{"compound": "Ho3Sc2Ga3O12", "space_group": "P-1", "method": "ML-r2SCAN", "static dielectric constant": 15.6}
{"compound": "C7H10FN3O3S", "space_group": "P-1", "method": "ML-r²SCAN+rVV10", "remark": "without LO-TO splitting", "highest zone-center phonon frequency [cm⁻¹]": 3318}
{"compound": "H2Sn3", "space_group": "P63/mmc", "system": "(0001) facet", "method": "ML-r2SCAN", "surface energy [J/m²]": 0.16}
{"compound": "SrAl2O4 (strontium aluminate)", "space_group": "P63", "method": "ML-HSE06", "electronic permittivity": 2.68}
{"compound": "ZrOS(100) with a trigonal Si3N4(10-10) overlayer, fit 2", "method": "ML-r²SCAN+rVV10 with HSE06 band edges", "valence offset (film less substrate) [eV]": 0.11}
{"compound": "PbTiO3/Ca0.5Pb0.5ZrO3 heterojunction, coherently strained to (001)-oriented BiAl0.25Sc0.75O3", "method": "an ML model of a dielectric-dependent hybrid with spin–orbit coupling", "remark": "this method failed a lab check", "hole barrier from the first layer into the second [eV]": -0.06}
{"compound": "BiFrO2", "space_group": "C2", "method": "ML-r2SCAN", "electronic permittivity by r2SCAN": 3.70}
{"compound": "AuRhTe4", "space_group": "P2/m", "method": "ML-r²SCAN+rVV10", "shear modulus [GPa]": 29.7}
{"compound": "Ga2Ba3Sb4", "space_group": "C2/c", "method": "ML-r²SCAN+rVV10", "bulk modulus [GPa]": 34.7}
{"compound": "Ca(111) in contact with Co-terminated FeSi-structured CoSi(111)", "method": "ML-r²SCAN+rVV10", "remark": "this method failed a lab check", "work of separation [J/m²]": 2.59}
{"compound": "ordered GeTe0.875S0.125", "space_group": "R3m", "system": "S self-interstitial (S_i), in the growth limit that most favours this defect", "method": "ML-r²SCAN+rVV10 with HSE06 band edges", "remark": "further charges may be stable", "formation energy with Fermi level in mid gap [eV]": 1.51}
{"compound": "Y10Zr2Si6H2N3", "space_group": "C2/m", "method": "ML-HSE06", "estimated band gap [eV]": 0.00}
{"compound": "Au12Bi4CuSr12Ba3", "space_group": "Imma", "method": "ML-r2SCAN", "bulk modulus [GPa]": 40.2}
{"compound": "MgAg(110)/SrCl2(111) interface", "method": "ML-r²SCAN+rVV10", "remark": "this method failed a lab check", "work of separation [J/m²]": 0.38}
{"compound": "InMo3C", "space_group": "Pm-3m", "method": "ML-HSE06", "estimated band gap [eV]": 0.00}
{"compound": "HgTmCsSe3", "space_group": "Cmcm", "method": "ML-r²SCAN+rVV10", "mean lattice thermal conductivity with one isotope of each element at 300 K by the Boltzmann equation in r2SCAN [W/(m K)]": 0.97}
{"compound": "Ni5Rh8B4", "space_group": "Cmmm", "system": "(010) facet", "method": "ML-r2SCAN", "work function [eV]": 4.76}
{"compound": "WC/CdTe(001) interface", "method": "ML-r²SCAN with HSE06 band edges", "remark": "this method failed a lab check", "electron barrier [eV]": 0.38}
{"compound": "Ag(110)/monoclinic BiVO4(11-1) interface", "method": "ML-r²SCAN+rVV10", "remark": "this method failed a lab check", "work of separation [J/m²]": 0.74}
{"compound": "NaBr(100)/Nb(110) interface", "method": "ML-r²SCAN+rVV10", "remark": "this method failed a lab check", "work of separation [J/m²]": 0.70}
{"compound": "SrTiO3(110) with a KTbS2(10-14) overlayer", "method": "ML-r²SCAN+rVV10 with HSE06 band edges", "remark": "4f levels left out", "valence offset (film less substrate) [eV]": 1.97}
{"compound": "Na2SiTeO6", "space_group": "R3", "system": "neutral O vacancy defect (Vac_O), μ_O at the O-rich limit", "method": "ML-HSE06", "formation energy [eV]": 2.82}
{"compound": "Sc4Te", "space_group": "P-421c", "system": "(001) facet", "method": "ML-r²SCAN+rVV10", "surface energy [J/m²]": 1.16}
{"compound": "Cr2Cs3F9", "space_group": "P63/mmc", "system": "(10-11) facet, from the bulk band edges", "method": "ML-r²SCAN+U+rVV10", "ionization potential [eV]": 5.91}